Machine-learning estimates, not calculations

{"compound": "TiAl₃(001) on top of BaHI(001)", "method": "surrogate r2SCAN+rVV10", "remark": "this method failed a lab check: work of separation", "work of interfacial separation [J m⁻²]": 0.47}
{"compound": "P-3m1 MgCl2(0001) on I41/amd CaCrO4(100)", "method": "surrogate r2SCAN+rVV10", "work of interfacial separation [J m⁻²]": 0.24}
{"compound": "TaB(001) on top of CaTe(100)", "method": "surrogate r2SCAN+rVV10", "remark": "this method failed a lab check: work of separation", "work of interfacial separation [J m⁻²]": 1.66}
{"compound": "Cmcm BaPd(010) on Fm-3m Co(111)", "method": "surrogate r2SCAN+rVV10", "work of interfacial separation [J m⁻²]": 1.7}
{"compound": "Im-3m Cr(100) on Pm-3m Ti3InN(100)", "method": "surrogate r2SCAN+rVV10", "work of interfacial separation [J m⁻²]": 4.38}
{"compound": "Ni₂Ge(001) on top of Pt₂Ge(101̄0)", "method": "surrogate r2SCAN+rVV10", "work of interfacial separation [J m⁻²]": 3.48}
{"compound": "Nb₃Au(100) on top of CsPbCl₃(100)", "method": "surrogate r2SCAN+rVV10", "remark": "this method failed a lab check: work of separation", "work of interfacial separation [J m⁻²]": 1.57}
{"compound": "Im-3m Nb(100) on Fm-3m LuS(100)", "method": "surrogate r2SCAN+rVV10", "work of interfacial separation [J m⁻²]": 2.19}
{"compound": "Ca₂AsI(0001) on top of CaMg₂As₂(0001)", "method": "surrogate r2SCAN+rVV10", "work of interfacial separation [J m⁻²]": 0.23}
{"compound": "TbAs(100) on top of HoTe(100)", "method": "surrogate r2SCAN+rVV10", "work of interfacial separation [J m⁻²]": 1.39}
{"compound": "Cu(110) on top of Y₂O₃(110)", "method": "surrogate r2SCAN+rVV10", "remark": "this method failed a lab check: work of separation", "work of interfacial separation [J m⁻²]": 1.74}
{"compound": "InPS₄(100) on top of SiSe₂(110)", "method": "surrogate r2SCAN+rVV10", "work of interfacial separation [J m⁻²]": 0.16}
{"compound": "AlInAs₂(112) [zincblende (110)] on top of Ge₃N₄(101̄0)", "method": "surrogate r2SCAN+rVV10", "work of interfacial separation [J m⁻²]": 1.92}
{"compound": "V₂MoO₈(010) on top of LaTaO₄(001)", "method": "surrogate r2SCAN+rVV10", "work of interfacial separation [J m⁻²]": 1.17}
{"compound": "CeO₂(111)/Al(001) interface", "method": "surrogate r2SCAN+rVV10", "remark": "this method failed a lab check: a work of adhesion's change between two substrates", "work of separation (WoS) [J m⁻²]": 1.82}
{"compound": "Sb₂S₃(101) on top of BaTe₃(001)", "method": "surrogate r2SCAN+rVV10", "work of interfacial separation [J m⁻²]": 0.39}
{"compound": "Ti₂GaC(0001) on top of NbAs(001)", "method": "surrogate r2SCAN+rVV10", "work of interfacial separation [J m⁻²]": 4.31}
{"compound": "SmRh(111) on top of YSe(100)", "method": "surrogate r2SCAN+rVV10", "work of interfacial separation [J m⁻²]": 1.87}
{"compound": "Tm(0001) on top of Mg₂Sn(111)", "method": "surrogate r2SCAN+rVV10", "remark": "this method failed a lab check: work of separation", "work of interfacial separation [J m⁻²]": 1.7}
{"compound": "P63/mmc Sr(10-11) on P-6m2 LiPd(0001)", "method": "surrogate r2SCAN+rVV10", "work of interfacial separation [J m⁻²]": 2.4}
{"compound": "P63/mcm Nb5N6(0001) on R-3 BiI3(0001)", "method": "surrogate r2SCAN+rVV10", "remark": "this method failed a lab check: work of separation", "work of interfacial separation [J m⁻²]": 1.35}
{"compound": "Sb(0001) on top of cubic CdSe(110)", "method": "surrogate r2SCAN+rVV10", "remark": "this method failed a lab check: work of separation", "work of interfacial separation [J m⁻²]": 0.26}
{"compound": "HfGe₂(021) on top of GaAs(110)", "method": "surrogate r2SCAN+rVV10", "remark": "this method failed a lab check: work of separation", "work of interfacial separation [J m⁻²]": 0.85}
{"compound": "Nb(111) on top of HfS₂(0001)", "method": "surrogate r2SCAN+rVV10", "remark": "this method failed a lab check: work of separation", "work of interfacial separation [J m⁻²]": 2.04}